Q: What does an ML model of the study of adsorption in HSE06+D4 (starting from r²SCAN's structures) give for the (001) face of tetragonal tungsten magnesium silicide (WMgSi) (space group I4mm)?
A: The adsorption energy of carbon from HSE06 with the D4 dispersion correction is 2.09 eV.

Q: What does ML-r²SCAN give for SiO₂/HfO₂ (amorphous, oxide dipole layer with Ga/Ra = 75/25) (remark: a learned potential made the glass; this method failed a lab check; the HfO2 is largely crystalline)?
A: The V_th shift is -0.373 V.

Q: What does ML-r²SCAN give for amorphous Ge₂₃.₃Ba₆.₅Si₃.₉Bi₂.₂O₆₄.₂ (remark: a learned potential made the glass)?
A: The static relative permittivity is 9.0.

Q: What does ML-r²SCAN give for tetragonal Pt-Cu-In compound Pt₂CuIn₄ (space group P4/mmm)?
A: The estimated band gap is 0.00 eV.

Task: estimate the ML-HSE06 result for As2SeS8 (space group C2/m).
Answer: estimated band gap 1.41 eV

Task: estimate the ML-HSE06 result for In(Te) in monoclinic silver cadmium gallium telluride (AgCdGaTe₃) (space group Cm) (remark: further charges may be stable).
Answer: transition level ε(0/1-) measured from the VBM 0.53 eV

Q: What does ML-r²SCAN give for orthorhombic Ba₂Mg₂O₁₄S₂Si₃ (space group Pnma)?
A: The direction-averaged phonon thermal conductivity of the isotopically pure crystal at room temperature from the Boltzmann transport equation with r2SCAN is 1.65 W/mK.

Q: What does ML-HSE06+SOC give for the Zn₀.₇₅Mg₀.₂₅Se₀.₂₅Te₀.₇₅/Ga₀.₇₅In₀.₂₅Sb heterojunction on a (001) GaSb substrate (remark: this method failed a lab check)?
A: The hole barrier from Zn₀.₇₅Mg₀.₂₅Se₀.₂₅Te₀.₇₅ into In₀.₂₅Ga₀.₇₅Sb is -1.09 eV.

Q: What does ML-r²SCAN give for tetragonal Au₄Ca₃Ir₃Ni₂Ru₅ (space group P4/mbm)?
A: The modulus of elasticity in shear is 57 GPa.

Q: What does ML-r²SCAN on a learned potential's paths give for calcium vacancy hopping in rhombohedral strontium calcium indium oxide (Sr₁₉CaIn₂O₂₄) (space group R3m) (ion charge: 2, path: the easiest)?
A: The diffusion energy barrier is 2.52 eV.

Task: estimate the ML-r²SCAN result for orthorhombic Ba₂Hf₃Pd₄Se₁₆Sr₁₅ (space group Pccn).
Answer: modulus of elasticity in shear 25.2 GPa

Q: What does ML-r²SCAN give for a tetragonal MoRhTa₃V₇Y₂(110) slab (space group P4/mmm)?
A: The work function φ is 4.01 eV.